Machine-learning estimates, not calculations

Within estimated HSE06, As on Al's site next to Cl on N's site in wurtzite AlN (space group P63mc) is found to have a complex binding energy for As_Al (q = -2) + Cl_N (q = 0) ⇌ (As_Al-Cl_N) (q = -2) (isolated defects minus complex) of 2.75 eV.
B on Si's site next to Sr on Si's site in beta-Si3N4 (space group P63/m) was studied in ML-HSE06, where its complex binding energy for B_Si (q = 0) + Sr_Si (q = 0) ⇌ (B_Si-Sr_Si) (q = 0) (isolated defects minus complex) equals 1.73 eV.